Output of a DFT surrogate for materials that may not exist (not first-principles results).

We ran ML-r2SCAN on Ti3NbMn (C2/m) (remark: without LO-TO splitting) and found that its ω_max(Γ) is 297 cm^-1.